Approximate values from a learned model for real and hypothetical materials (not calculations)

formula  symmetry  case  method  remark  result
monoclinic KCaCuH4  P21/m  -  ML-r2SCAN shifted to the HSE06 gap  -  V_d 16
monoclinic B2SeS2  Cc  -  ML-r2SCAN+rVV10 shifted to the HSE06 gap  -  threshold energy for direct absorption of 10 per micrometer 4.0 eV
Zr3TiPN3  Cm  -  ML-PBEsol  -  mass density 6.4 g cm⁻³
tetragonal BaSrHf2V4O16  I-4m2  -  ML-r2SCAN  -  elastic stiffness constant C66 32 GPa
cubic TiCoSb(110) covered by orthorhombic Rb2PtS2(011)  -  -  ML-r2SCAN+rVV10 with HSE06 band edges  -  CBM of Rb2PtS2 relative to TiCoSb 0.0 eV
orthorhombic BaMgSi  Pnma  Ba(Mg), under the most favorable growth conditions for the defect  ML-r2SCAN with HSE06 band edges  further charges may be stable  defect formation energy of the 0 charge state for E_F at the valence band edge 1.2 eV
triclinic ScCd8Ga7P8S8  P1  -  ML-r2SCAN+rVV10  -  SOC-corrected cohesive energy 3.4 eV per atom
rhombohedral MnCS3  R-3c  -  ML-r2SCAN  -  ε_0 − ε_∞ 4.3